Estimates, from a fitted model

# ML-estimated optical refractive index; ML-estimated highest zone-centre phonon frequency [cm⁻¹]
Ba1 Ge1 Li2 O4: 1.75 780
rhombohedral Ag1 As1 C1 (space group R3m): 2.57 1300
Al1 Br1 O1: 1.80 850
SrMg(CO3)2: 1.63 1500
Nd0.93Gd0.07AlO3: 2.06 760
NaEu2B3H6O11: 1.72 2400
Eu$_{0.41}$Sr$_{0.59}$SnF$_{4}$: 1.67 470
Cd2SnI4: 2.50 160
Lu3 N1 O13 Ta4: 2.22 930
RbC2Cl5: 1.64 950
Cu1 Mg1 O12 Sb2 Zn5: 1.96 780
Cr1 S2 Se1 Sr1: 3.21 370
Br3 Cl1 Hg1 Rb3: 1.67 160
Ba0.06Ca0.94F2: 1.43 360
LiHgCl3(H2O)2: 1.68 2500
trigonal Cs3 F9 Sb2 (space group P$\bar{3}$m1): 1.50 530